Estimates, from a fitted model

Columns: ML-estimated formation enthalpy [eV/atom]; ML-estimated atomic volume [Å³]
Ba2P (barium phosphide), -0.9 38.4
FeMo intermetallic, 0.02 13.24
MgV2N4 (magnesium vanadium nitride), -0.9 11.30
GeTa2O6, -2.7 12.34
LaGe6 (lanthanum germanide), -0.28 20.8
Cs5ReN4 (cesium rhenium nitride) (Pmmn, #59), -0.39 28.7
CsSe (cesium selenide), -1.1 43.9
TbHgBr4, -1.6 32.0